Estimates for ideal, clean interfaces

## orthorhombic RuGa$_2$(111) with an inverse perovskite Ti$_3$InN(100) overlayer
ML-predicted r2SCAN+rVV10 results
remark: this method failed a lab check: work of separation
work of separation W$_{sep}$: 2.65 J/m2

## β-Ta$_2$N(11$\bar{2}$$\bar{1}$) with a CuAu-type NbIr(101) overlayer
ML-predicted r2SCAN+rVV10 results
work of separation W$_{sep}$: 4.67 J/m2

## orthorhombic Cu$_3$Sn(021) with an α-W(110) overlayer
ML-predicted r2SCAN+rVV10 results
work of separation W$_{sep}$: 3.49 J/m2

## rhombohedral CaCO$_3$(10$\bar{1}$1) with a trigonal Sc$_2$C(0001) overlayer
ML-predicted r2SCAN+rVV10 results
remark: this method failed a lab check: work of separation
work of separation W$_{sep}$: 1.06 J/m2

## Ibam Ti6Ge5(010) on Pnma YFeO3(100)
ML-predicted r2SCAN+rVV10 results
remark: this method failed a lab check: work of separation
work of separation W$_{sep}$: 2.48 J/m2

## Pm-3m TaIr3(110) on P-6m2 ZrTe(10-10)
ML-predicted r2SCAN+rVV10 results
work of separation W$_{sep}$: 2.6 J/m2

## orthorhombic LaRh(010) with a L12 NbRh$_3$(100) overlayer
ML-predicted r2SCAN+rVV10 results
work of separation W$_{sep}$: 2.88 J/m2

## orthorhombic Na$_2$PtO$_2$(011) with a tetragonal CoPt(101) overlayer
ML-predicted r2SCAN+rVV10 results
remark: this method failed a lab check: work of separation
work of separation W$_{sep}$: 0.92 J/m2

## tetragonal La$_2$O$_2$Te(103) with an α-Ta(110) overlayer
ML-predicted r2SCAN+rVV10 results
remark: this method failed a lab check: work of separation
work of separation W$_{sep}$: 1.68 J/m2

## CaF2-type NiSi$_2$(110) with a cubic ZrRu(100) overlayer
ML-predicted r2SCAN+rVV10 results
work of separation W$_{sep}$: 4.26 J/m2

## Os(0001) on a corundum-type In$_2$O$_3$(11$\bar{2}$0) substrate
ML-predicted r2SCAN+rVV10 results
remark: this method failed a lab check: a work of adhesion's change between two substrates
work of separation W$_{sep}$: 1.96 J/m2

## hexagonal Be(0001) with an orthorhombic YGe(111) overlayer
ML-predicted r2SCAN+rVV10 results
work of separation W$_{sep}$: 2.13 J/m2